Properties predicted by machine learning (not calculations).

[ML-r²SCAN+rVV10] monoclinic SrSb2O4 [C2/m]: elastic constant (C13) = 13 GPa
[ML-r²SCAN+rVV10] tetragonal FeS (iron(II) sulfide) [P4/nmm]: Debye temperature of the mean phonon frequency = 442 K